# Output of a DFT surrogate (not simulated directly)

| Compound | Symmetry | System | Method | Remark | Result |
|---|---|---|---|---|---|
| Nb-Al-Sn-Mo compound Nb₂AlSnMo₄ | R-3m | - | ML-DFT-r2SCAN | - | ΔE_f -0.11 eV atom⁻¹ |
| AgScSeS | P3m1 | S vacancy hopping, ion charge: -2, path: the easiest | ML-HSE06 on a learned potential's paths | - | diffusion barrier 0.96 eV |
| Zn3Si2P2Se4 | I-42d | - | ML-rev-vdW-DF2 | - | ΔE_f -0.48 eV atom⁻¹ |
| La₂BeSiO₆ | Fm-3m | - | ML-DFT-r2SCAN | - | electronic part of the relative permittivity at the r²SCAN level 4.54 |
| Ca4Bi3IrRuRh3 | C2/m | - | ML-r2SCAN+rVV10 | - | compression modulus 91 GPa |
| amorphous Al34In27Zn22Ag17 oxide | - | - | ML-DFT-r2SCAN | a learned potential made the glass | zero-frequency dielectric constant 12.5 |
| film of BP(110) on SrTiO₃(110), fit 2 | - | - | ML-r2SCAN+rVV10 with HSE06 band edges | - | VBO (BP relative to SrTiO₃) 2.63 eV |
| Ca(001) on MoSi2(001) (molybdenum disilicide structure) | - | - | ML-r2SCAN+rVV10 | this method failed a lab check | ideal work of separation (W_sep) 2.26 J m-2 |
| UCr₆As₄ (uranium chromium arsenide) | P-6m2 | - | ML-DFT-r2SCAN | - | bare plasma frequency ω_pl 1.50 eV |
| bilayer WO₃ | - | - | ML-r2SCAN+rVV10 | this method failed a lab check | interfacial work of separation 0.423 J m-2 |
| amorphous Si-Ta-Ti-O-N (cation ratio Si:Ta:Ti = 64:25:11, N/(N+O) = 0.22) | - | - | ML-DFT-HSE06 | a learned potential made the glass | estimated band gap including tail states 3.35 eV |
| Mg4Al2In4Ga17Pd2 | Cmmm | - | ML-DFT-r2SCAN | - | compression modulus 64 GPa |
| amorphous Si₀.₇₅Al₀.₂₁Zn₀.₀₄Ox | - | - | ML-r2SCAN with HSE06's shift | a learned potential made the glass; this method failed a lab check | estimated optical band gap (Tauc) 6.31 eV |
| TaNb₃As₄O₂₀ | Pm | (11-1) surface plane | ML-DFT-r2SCAN | - | surface energy per unit area 0.86 J m-2 |
| amorphous Al₀.₄₄Ta₀.₃Mg₀.₂₆Ox | - | - | an ML model of a learned potential | - | dens. 4.97 g/cm³ |
| GeH2SO6 | P1 | (100) surface | ML-r2SCAN+D4 | - | surface energy per unit area 0.43 J m-2 |
| Fm-3m NbN(100) on P21/m ZrSe3(001) | - | - | ML-r2SCAN+rVV10 with HSE06 band edges | this method failed a lab check | Schottky barrier Φ_n 0.25 eV |
| amorphous NbAlOx (Nb:Al = 90:10) | - | - | ML-r2SCAN+rVV10 | a learned potential made the glass | dens. 4.06 g/cm³ |
| GaGe₂Si₄As | C2/m | - | ML-DFT-r2SCAN | - | estimated E_g 0.56 eV |
| Ba₂Mg₃AgGe₄ (barium magnesium silver germanide) | P-4m2 | neutral Ag monovacancy, Ag-rich | ML-DFT-r2SCAN | - | defect formation enthalpy ΔH_f 0.89 eV |
| Ba3Mn3Cr4Ir2O18 | P3 | - | ML-HSE06, on the structure from r2SCAN+U | - | ε_∞ 5.45 |
| amorphous Si₀.₅₄Zn₀.₄₆Ox | - | - | ML-r2SCAN+rVV10 | a learned potential made the glass | Young's modulus 70 GPa |
| ZnBi₃B₃PdO₂ | Cmcm | (130) surface plane | ML-DFT-r2SCAN | - | work function Φ 4.25 eV |
| Ba₂Au₄P₃Ge | P-4m2 | - | ML-DFT-r2SCAN | - | estimated E_g 0.00 eV |
| BaF₂(111) deposited on cubic ZnS(100) | - | - | ML-r2SCAN+rVV10 | this method failed a lab check | separation work 0.60 J m-2 |
| ZnBe5P4 | P21/c | (112) surface | ML-DFT-r2SCAN | - | surface energy per unit area 0.53 J m-2 |
| amorphous Si69Y31 oxynitride with 37% N | - | - | ML-DFT-HSE06 | a learned potential made the glass | estimated band gap including tail states 4.48 eV |
| Ti₄SiRhGa₁₀ | Pmmm | (001) surface plane | ML-RPBE | - | H adsorption energy (RPBE) 0.07 eV |
| La₂SiTe | I4₁/amd | - | ML-r2SCAN+rVV10 | - | bare plasma frequency ω_pl 1.12 eV |
| Ba₂NiZrS₅ (barium nickel zirconium sulfide) | Cmc2₁ | - | ML-r2SCAN+rVV10 | - | hole effective mass m_h* 1.74 m_e |
| amorphous La72Mg28 oxide | - | - | ML-DFT-r2SCAN | a learned potential made the glass | zero-frequency dielectric constant 23.7 |
| MgMo3S4 | P1 | neutral S vacancy, S-rich | ML-DFT-r2SCAN | - | defect formation enthalpy ΔH_f 3.59 eV |